Machine-learning estimates, not calculations

At the ML-HSE level, the (Br_{N} + Be_{i}) complex in c-BN shows an E_bind (energy cost of separating the pair) for (Br_{N}–Be_{i})^4+ from Br_{N}^2+ + Be_{i}^2+ of -2.45 eV.
According to ML-estimated HSE, the (As_{O} + Ga_{Y}) complex in bixbyite Y2O3 has an E_bind (energy cost of separating the pair) for neutral defects of 1.5 eV.
According to ML-HSE, the (F_{O} + Co_{i}) complex in monoclinic Ga2O3 has an E_bind (energy cost of separating the pair) for (F_{O}–Co_{i})^0 from F_{O}^+ + Co_{i}^+ + 2 e⁻ of -0.27 eV.
At the estimated HSE level, Al on Hf's site next to a vacancy of Hf in HfO2 [Pca21] shows an E_bind (energy cost of separating the pair) for (Al_{Hf}–V_{Hf})^5- from Al_{Hf}^- + V_{Hf}^4- of -0.02 eV.
According to surrogate HSE, the (Sc_{In} + W_{In}) complex in CuAu-type InGaAs2 (compositionally ordered alloy) has an E_bind (energy cost of separating the pair) for (Sc_{In}–W_{In})^+ from Sc_{In}^0 + W_{In}^+ of 0.05 eV.
According to surrogate HSE, the (Al_{Zn} + Mg_{Zn}) complex in zincblende ZnS has an E_bind (energy cost of separating the pair) for EF = Ev + Eg/2 of 0.06 eV.
At the ML-predicted HSE level, Cd on Si's site next to La on Si's site in beta-Si3N4 [P63/m] shows an E_bind (energy cost of separating the pair) for neutral defects of 0.97 eV.
At the ML-HSE level, the (Ag_{Zr} + F_{O}) complex in monoclinic HfZrO4 [Pc] (compositionally ordered alloy) shows an E_bind (energy cost of separating the pair) for (Ag_{Zr}–F_{O})^4- from Ag_{Zr}^3- + F_{O}^- of 0.73 eV.